Machine-learning estimates, not calculations

| Formula | Theory | Remark | Interfacial work of separation [J m-2] |
|---|---|---|---|
| I-42d MgGeAs2(110) on R-3m KYS2(0001) | ML-predicted r²SCAN+rVV10 | - | 0.23 |
| cubic Si(110)/tetragonal BaSrTi2O6(110) [perovskite (100)] stack | ML-predicted r²SCAN+rVV10 | - | 1.39 |
| Cmce LaOS(110) on Pn-3m Cu2O(111) | ML-predicted r²SCAN+rVV10 | - | 1.21 |
| trigonal Ta2C(0001)/trigonal Rb2PtC2(10-10) stack | ML-predicted r²SCAN+rVV10 | this method failed a lab check: work of separation | 0.56 |
| AlB2-type ThNi2(10-10)/monoclinic Pt5Se4(001) stack | ML-predicted r²SCAN+rVV10 | - | 2.71 |
| CsCl-type YbPd(110)/orthorhombic Nb5B6(010) stack | ML-predicted r²SCAN+rVV10 | - | 2.8 |
| cubic Sc3InN(100)/tetragonal Sr2ZnN2(001) stack | ML-predicted r²SCAN+rVV10 | this method failed a lab check: work of separation | 1.35 |
| face-centered cubic Pb(111)/CsCl-type VTc(111) stack | ML-predicted r²SCAN+rVV10 | - | 2.65 |
| P63/mmc BaAgSb(11-20) on R-3m KLaTe2(0001) | ML-predicted r²SCAN+rVV10 | - | 0.53 |
| face-centered cubic Pt(111)/rhombohedral RbNdSe2(10-11) stack | ML-predicted r²SCAN+rVV10 | this method failed a lab check: work of separation | 1.19 |
| Fm-3m Yb(111) on Fm-3m BaF2(111) | ML-predicted r²SCAN+rVV10 | this method failed a lab check: work of separation | 0.57 |
| cubic V3Si(110)/cubic ZrRu(100) stack | ML-predicted r²SCAN+rVV10 | - | 5.41 |